Estimates from a network trained on simulations

Ca2Al2Zr2O9 (space group Pbcn), Zr on Ca's site; ML-r2SCAN with HSE06 band edges (remark: further charges may be stable); (+/0) defect level above the top of the valence band: 5.4 eV
Sr$_2$ScGaS$_5$ (strontium scandium gallium sulfide) (space group #36), Y-on-Sr substitution (Y$_\text{Sr}$); ML-HSE06 hybrid DFT (remark: further charges may be stable); (+/0) defect level above the top of the valence band: 2.8 eV
MgHgCd$_2$S$_4$ (magnesium mercury cadmium sulfide) (space group #121), Pr-on-Mg substitution (Pr$_\text{Mg}$); ML-r2SCAN+rVV10 with HSE06 band edges (remark: further charges may be stable; 4f levels left out); (+/0) defect level above the top of the valence band: 2.2 eV
La$_4$Ti$_3$O$_{12}$ (lanthanum titanium oxide) (space group #147), F-on-O substitution (F$_\text{O}$); ML-r2SCAN with HSE06 band edges (remark: further charges may be stable); (+/0) defect level above the top of the valence band: 3.8 eV
Sc2Te2Se (space group P63/mmc), Se vacancy; ML-HSE06 hybrid DFT (remark: further charges may be stable); (+/0) defect level above the top of the valence band: 0.8 eV
SrGaO(BO$_3$) (space group #37), native O interstitial (O$_\text{i}$); ML-HSE06 hybrid DFT (remark: further charges may be stable); (+/0) defect level above the top of the valence band: 1.4 eV
Ni$_3$MnO$_4$ (nickel manganese oxide) (space group #139), vacancy on the O sublattice (V$_\text{O}$); ML-DD-RSH-CAM (remark: further charges may be stable); (+/0) defect level above the top of the valence band: 1.5 eV
Te2Se (space group P63mc), Br on Se's site; ML-r2SCAN+rVV10 with HSE06 band edges (remark: further charges may be stable); (+/0) defect level above the top of the valence band: 0.8 eV
Ag3NbS4 (space group P-43m), Sr on Ag's site; ML-HSE06 hybrid DFT (remark: further charges may be stable); (+/0) defect level above the top of the valence band: 1.7 eV
InAlP$_2$ (indium aluminum phosphide) (space group #112), Ge-on-Al substitution (Ge$_\text{Al}$); ML-DD-RSH-CAM (remark: further charges may be stable); (+/0) defect level above the top of the valence band: 2.1 eV
CdZnSe$_2$ (cadmium zinc selenide) (space group #31), Ti-on-Cd substitution (Ti$_\text{Cd}$); ML-HSE06 hybrid DFT (remark: further charges may be stable); (+/0) defect level above the top of the valence band: 1.4 eV
CuBSe$_2$ (space group #122), Co-on-Cu substitution (Co$_\text{Cu}$); ML-HSE06 hybrid DFT (remark: further charges may be stable); (+/0) defect level above the top of the valence band: 0.8 eV
Zn$_3$In$_2$Te$_6$ (zinc indium telluride) (space group #146), vacancy on the In sublattice (V$_\text{In}$); ML-r2SCAN+rVV10 with HSE06 band edges (remark: further charges may be stable); (+/0) defect level above the top of the valence band: 0.3 eV
BeZnTe$_2$ (beryllium zinc telluride) (space group #8), Te antisite on the Zn site (Te$_\text{Zn}$); ML-r2SCAN+rVV10 with HSE06 band edges (remark: further charges may be stable); (+/0) defect level above the top of the valence band: 0.5 eV
Ag$_2$CdMn$_3$Sb$_2$S$_8$ (space group #1), vacancy on the Sb sublattice (V$_\text{Sb}$); ML-r2SCAN with HSE06 band edges (remark: further charges may be stable); (+/0) defect level above the top of the valence band: 0.5 eV
Y2(CO3)3 (space group I213), interstitial H; ML-HSE06 hybrid DFT (remark: further charges may be stable); (+/0) defect level above the top of the valence band: 4.5 eV
Mg$_2$Ba$_2$SO$_3$ (space group #5), La-on-Ba substitution (La$_\text{Ba}$); ML-HSE06 hybrid DFT (remark: further charges may be stable); (+/0) defect level above the top of the valence band: 4.1 eV
CuGa$_2$AsS$_2$ (space group #119), Mg-on-Cu substitution (Mg$_\text{Cu}$); ML-HSE06 hybrid DFT (remark: further charges may be stable); (+/0) defect level above the top of the valence band: 1.1 eV
SiGeSe$_2$O$_2$ (space group #155), Sb-on-Se substitution (Sb$_\text{Se}$); ML-r2SCAN with HSE06 band edges (remark: further charges may be stable); (+/0) defect level above the top of the valence band: 1.1 eV
In$_2$O$_3$ (diindium trioxide) (space group #167), C-on-O substitution (C$_\text{O}$); ML-HSE06 hybrid DFT (remark: further charges may be stable); (+/0) defect level above the top of the valence band: 2.6 eV
GeSi (space group #216), N-on-Ge substitution (N$_\text{Ge}$); ML-HSE06 hybrid DFT (remark: further charges may be stable); (+/0) defect level above the top of the valence band: 0.2 eV
orthorhombic calcium metastannate, Te-on-Sn substitution (Te$_\text{Sn}$); ML-HSE06 hybrid DFT (remark: further charges may be stable); (+/0) defect level above the top of the valence band: 3.0 eV
Sn(IO3)4 (space group P-1), Pr on Sn's site; ML-HSE06 hybrid DFT (remark: further charges may be stable; 4f levels left out); (+/0) defect level above the top of the valence band: 0.9 eV
Na$_3$B$_6$O$_{10}$Br (space group #62), S-on-Br substitution (S$_\text{Br}$); ML-HSE06 hybrid DFT (remark: further charges may be stable); (+/0) defect level above the top of the valence band: 1.4 eV
RbTmO$_2$ (rubidium thulium oxide) (space group #166), N-on-O substitution (N$_\text{O}$); ML-HSE06 hybrid DFT (remark: further charges may be stable; 4f levels left out); (+/0) defect level above the top of the valence band: 1.3 eV
RaMo$_3$O$_{10}$ (radium molybdenum oxide) (space group #14), native O interstitial (O$_\text{i}$); ML-r2SCAN with HSE06 band edges (remark: further charges may be stable); (+/0) defect level above the top of the valence band: 1.7 eV
Mg$_4$(Cd$_2$S$_6$)$_3$ (space group #12), Br-on-S substitution (Br$_\text{S}$); ML-HSE06 hybrid DFT (remark: further charges may be stable); (+/0) defect level above the top of the valence band: 0.8 eV
Mg$_2$SiSe$_4$ (space group #11), P-on-Si substitution (P$_\text{Si}$); ML-HSE06 hybrid DFT (remark: further charges may be stable); (+/0) defect level above the top of the valence band: 1.7 eV
Ag$_2$CO$_3$ (disilver carbonate) (space group #63), Cl-on-O substitution (Cl$_\text{O}$); ML-r2SCAN with HSE06 band edges (remark: further charges may be stable); (+/0) defect level above the top of the valence band: 1.4 eV
Zn$_3$BeTe$_4$ (zinc beryllium telluride) (space group #121), Ni-on-Zn substitution (Ni$_\text{Zn}$); ML-HSE06 hybrid DFT (remark: further charges may be stable); (+/0) defect level above the top of the valence band: 0.0 eV
Ba(ClO$_3$)$_2$·H$_2$O (space group #15), F-on-O substitution (F$_\text{O}$); ML-r2SCAN with HSE06 band edges (remark: further charges may be stable); (+/0) defect level above the top of the valence band: 3.0 eV
Zn$_2$SnO$_4$ (dizinc stannate) (space group #74), F-on-O substitution (F$_\text{O}$); ML-r2SCAN with HSE06 band edges (remark: further charges may be stable); (+/0) defect level above the top of the valence band: 2.8 eV